# ML estimates for possibly hypothetical materials

We ran ML-r2SCAN+rVV10 shifted to the HSE06 gap on K3NbTeS3 (space group P1, #1) and found that its birefringence Δn at long wavelengths is 0.085.